ML estimates for known or invented materials (not calculations)

With ML-r2SCAN, we obtain for O5H8N10 (No. 4) a static dielectric constant of 4.48. Calculations on K3SiSe3 (No. 12) with ML-r2SCAN and r2SCAN+rVV10 yield a static dielectric constant of 7.6.